# Surrogate-model predictions for possibly hypothetical materials

Crystal, Method, Result
rhombohedral Zr3O(10-11)/cubic TiC(100) interface, ML-r²SCAN+rVV10, work function difference (Zr3O minus TiC) -1.38 eV
NiAs-type RhTe(10-10)/hexagonal PdTe(10-11) interface, ML-r²SCAN+rVV10, work function difference (RhTe minus PdTe) -0.01 eV